Rough figures, taken from calculations and perturbed at random.

For the Ni–vacancy pair moving on the Be sublattice in wurtzite beryllia (q=-2, unpaired electrons: 2), the approximate r2SCAN upper bound on the 3D migration barrier is about 2.05 eV.
As for diffusion of interstitial H in zinc-blende ZnTe (q=+1), the E_mig for 3D diffusion with approximate r2SCAN comes out at about 0.3 eV.
Modelling a vertical WSeTe/PtSeTe heterostructure of monolayers (remark: this method failed a lab check: barrier for holes) with approximate r²SCAN+rVV10 with HSE06 band edges, one finds that the barrier height for holes going from PtSeTe to WSeTe is 0.29 eV.
Property: electron Schottky barrier; system: Mo5Si3(100) on a KNdTe2(10-14) substrate (remark: this method failed a lab check: a barrier's change between two metals on one substrate; 4f levels left out); approximate r²SCAN+rVV10 with HSE06 band edges value: 0.07 eV.
Approximate HSE06 puts the (3+/2+) thermodynamic transition level below the conduction band edge for a pair made of a C dopant on an Al site and a Zn dopant on an Al site in α-aluminium oxide at 7.40 eV.
The approximate HSE06 + SOC data give the barrier height for holes going from Al0.5625Ga0.4375N to In0.0625Al0.625Ga0.3125N for the junction between Al0.5625Ga0.4375N and In0.0625Al0.625Ga0.3125N on GaN(0001) (remark: this method failed a lab check: barrier for holes) as 0.02 eV.
For a system consisting of a pair made of a substitutional N impurity and a substitutional Sn impurity in diamond (carbon), the approximate HSE06 E_bind for E_F at the CBM (isolated defects minus complex) is about 2.16 eV.
The approximate HSE06 value of the E_bind for neutral defects (isolated defects minus complex) for a pair made of a substitutional As impurity and a substitutional Ge impurity in carbon (C) (Fd-3m) is -1.78 eV.
The entry for C on N's site in h-BN (P63/mmc) records the approximate PBE0 (0/-) thermodynamic transition level above the valence band edge as 2.92 eV.
Our approximate r2SCAN estimate of the energy required to form a vacancy for Pd migration by the vacancy mechanism in Mo (Im-3m, bcc, on Mo's site, paired with a vacancy of Mo) is 2.93 eV.
Evaluating the maximum saddle-point energy of jumps in which the solute moves for the N–vacancy pair moving on the As sublattice in zinc-blende aluminum arsenide (q=+1) with approximate r2SCAN gives 3.08 eV.
